According to ML-DFT (r2SCAN), TlV4Se5Te3 (Cm) has a shear elastic modulus of 15.3 GPa.
According to ML-DFT (r2SCAN), the Gd-Ni-Zn compound GdNi2Zn3 (P6/mmm) has a shear elastic modulus of 51 GPa.
At the ML-DFT (r2SCAN) level, zirconium chromium phosphide (ZrCr5P3) (P21/m) shows a shear elastic modulus of 100 GPa.
According to ML-DFT (r2SCAN), Sr3Ca9Zr4F40 (Cmcm) has a shear elastic modulus of 37.6 GPa.
According to ML-DFT (r2SCAN), lanthanum iridium boride (LaIr4B4) (P42/n) has a shear elastic modulus of 87 GPa.
At the ML-DFT (r2SCAN) level, the Y-In compound Y3In (P63/mmc) shows a shear elastic modulus of 29.1 GPa.
At the ML-DFT (PBEsol) level, HfZrP2S2 (Imm2) shows a shear elastic modulus of 81 GPa.
At the ML-r2SCAN+rVV10 level, the Al-Ni compound Al3Ni7 (P-1) shows a shear elastic modulus of 82 GPa.
At the ML-DFT (r2SCAN) level, the Li-Mg-Al compound Li4MgAl7 (P2/c) shows a shear elastic modulus of 35.6 GPa.
According to ML-r2SCAN+rVV10, SrCaMg2Bi4 (I4mm) has a shear elastic modulus of 22.4 GPa.
At the ML-DFT (r2SCAN) level, VFe2Ni2 (I4/m) shows a shear elastic modulus of 73 GPa.
According to ML-r2SCAN+rVV10, barium cadmium nitride (Ba8CdN2) (C2/m) has a shear elastic modulus of 4.61 GPa.
According to ML-DFT (r2SCAN), ordered Li2Te0.5S0.5 (P4/mmm) has a shear elastic modulus of 23.2 GPa.
At the ML-DFT (r2SCAN) level, He (Fm-3m) shows a shear elastic modulus of 9.1 GPa.
According to ML-r2SCAN+rVV10, rubidium copper oxide (RbCuO) (Cmcm) has a shear elastic modulus of 10.5 GPa.
At the ML-DFT (r2SCAN) level, magnesium thorium hydride (Mg2Th4H13) (Pmmm) shows a shear elastic modulus of 48.6 GPa.